Estimates from a network trained on simulations (not calculations)

We ran ML-r²SCAN on orthorhombic Co3Ge [Pnma] and found that its plasma frequency is 3.9 eV.
When orthorhombic Al5PdCa [Pmma] is calculated with ML-r²SCAN, the plasma frequency is 4.1 eV.
We ran ML-r²SCAN on monoclinic Al4YbGe2C [Cm] and found that its plasma frequency is 2.6 eV.
When orthorhombic Mg8SiNiRu10 [Pmm2] is calculated with ML-r²SCAN, the plasma frequency is 3.8 eV.
We ran ML-r²SCAN on monoclinic Pt2MgSr2 [C2/c] and found that its plasma frequency is 3.0 eV.
We ran ML-r2SCAN+rVV10 on orthorhombic Ac5SbPb4 [Amm2] and found that its plasma frequency is 1.8 eV.
When monoclinic Al3Rh2Ni [P2/m] is calculated with ML-r²SCAN, the plasma frequency is 4.8 eV.
When hexagonal Cr3Ti9SbC3N [P6_3/mmc] is calculated with ML-r2SCAN, from the Fermi surface, the mean plasma frequency is 1.6 eV.
We ran ML-r²SCAN on orthorhombic Al2Ba5 [Ibam] and found that its plasma frequency is 0.8 eV.
We ran ML-r²SCAN on orthorhombic InAuPt [Pmc2_1] and found that its plasma frequency is 5.9 eV.
We ran ML-r²SCAN on CaMgPd2Ge2 [P-3m1] and found that its plasma frequency is 5.7 eV.
When hexagonal Zn3Pd2La [P6/mmm] is calculated with ML-r²SCAN, the plasma energy in r2SCAN is 5.5 eV.
When monoclinic Ir6LaB5 [C2/m] is calculated with ML-r²SCAN, the plasma frequency is 3.0 eV.
When tetragonal InPd5P [P4/mmm] is calculated with ML-r2SCAN, from the Fermi surface, the mean plasma frequency is 3.5 eV.
We ran ML-r²SCAN on cubic GaScLi2 [F-43m] and found that its plasma frequency is 1.2 eV.
We ran ML-r²SCAN on hexagonal MnPtY [P-62m] and found that its plasma frequency is 2.6 eV.
We ran ML-r2SCAN, from the Fermi surface on orthorhombic AlTi2Zr2Hf4YAs2 [Immm] and found that its mean plasma frequency is 2.5 eV.
We ran ML-r²SCAN on cubic AlInMgSc [F-43m] and found that its plasma frequency is 5.1 eV.
We ran ML-r2SCAN+rVV10 on hexagonal Bi2CuBa6 [P-62m] and found that its plasma frequency is 1.2 eV.
We ran ML-r²SCAN on Ba2Hf6Ir3Pd [Pmmm] and found that its plasma frequency is 2.9 eV.
When monoclinic Re7Mn8CeSr16O48 [Cm] is calculated with ML-r²SCAN, the plasma frequency is 0.5 eV.
We ran ML-r²SCAN on orthorhombic AlZnSc [Imma] and found that its plasma frequency is 4.6 eV.
When tetragonal Ag2LaSiGe [P4/nmm] is calculated with ML-r²SCAN, the plasma frequency is 4.2 eV.
We ran ML-r²SCAN on rhombohedral Nb2CuAs3Ru3 [R3m] and found that its plasma frequency is 2.3 eV.